Surrogate-model predictions

Within ML-predicted r2SCAN, the +3 state of Cr on interstitial sites in WS2 (bulk 2H) is found to have a migration barrier of 1.36 eV.
Gold migration by the interstitial mechanism in YOF in R-3m (rhombohedral, charge -1) was studied in estimated r2SCAN, where its long-range migration barrier equals 1.37 eV.
Interstitial W in charge state +1 in MoS2 (bulk 2H) was studied in ML-predicted HSE06, where its migration barrier equals 1.39 eV.
The interstitial W atom carrying total charge +6 in GeO2 (α-quartz) was studied in estimated r2SCAN, where its long-range migration barrier equals 1.67 eV.
Within ML-r2SCAN, vacancy-assisted Mo on Ga sites (with V_Ga) in charge state -3 in Ga2O3 (β-phase) is found to have a migration enthalpy of 2.41 eV.
B substituting Ta and migrating via a Ta vacancy in TaN in P-6m2 (WC-type) was studied in estimated r2SCAN, where its migration barrier equals 3.25 eV.
Interstitial B in charge state 0 in SiO2 in P3221 (α-quartz) was studied in surrogate HSE06, where its rate-limiting migration barrier equals 2.28 eV.
Within ML-estimated r2SCAN, Lu_int with charge +1 in HfSiO4 (zircon-type) is found to have a migration barrier of 0.33 eV.
Within ML-predicted r2SCAN, substitutional Mn on the Al sublattice diffusing with a Al vacancy [-4] in AlN in P63mc (wurtzite) is found to have a diffusion barrier of 2.34 eV.
Within estimated r2SCAN, tin migration by the interstitial mechanism in ZrSiO4 in I41/amd (zircon-type, charge +2) is found to have a long-range migration barrier of 0.62 eV.
Within surrogate r2SCAN, interstitial Re atoms, q = +1 in zinc-blende GaSb is found to have a migration enthalpy of 1.07 eV.
The -4 state of substitutional Cu on the La sublattice diffusing with a La vacancy in hexagonal La2O3 was studied in ML-predicted HSE06, where its long-range migration barrier equals 1.55 eV.